Estimated by a model fitted to DFT

At the ML-r2SCAN+rVV10 level, the Ru(0001) (P6$_3$/mmc)/Bi$_2$Al$_4$O$_9$(010) (Pbam) interface (remark: this method failed a lab check: work of separation) shows a work of separation of 0.69 J/m².
At the ML-r2SCAN+rVV10 level, the Zr$_5$Ge$_3$(0001) (P6$_3$/mcm)/NdGa$_2$(0001) (P6/mmm) interface shows a work of separation of 2.84 J/m².
According to ML-r2SCAN+rVV10, the LaRh$_2$(110) (Fd$\bar{3}$m)/YPtSb(110) (F$\bar{4}$3m) interface (remark: this method failed a lab check: work of separation) has a work of separation of 2.44 J/m².
At the ML-r2SCAN+rVV10 level, the Ca(100) (Fm$\bar{3}$m)/CsN$_3$(110) (I4/mcm) interface (remark: this method failed a lab check: work of separation) shows a work of separation of 0.25 J/m².
According to ML-r2SCAN+rVV10, the Al$_4$CO$_4$(010) (Cmc2$_1$)/Ga$_2$O$_3$(100) (C2/m) interface has a work of separation of 0.92 J/m².
At the ML-r2SCAN+rVV10 level, the ZnIn$_2$Se$_4$(100) (I$\bar{4}$)/C(100) (Fd$\bar{3}$m) interface shows a work of separation of 1.55 J/m².
According to ML-r2SCAN+rVV10, P63/mmc PtSn(10-11) on Pm-3m HfRu(111) has a work of separation of 3.79 J/m².
At the ML-r2SCAN+rVV10 level, the Pd(100) (Fm$\bar{3}$m)/BaCl$_2$(001) (Pnma) interface (remark: this method failed a lab check: work of separation) shows a work of separation of 0.81 J/m².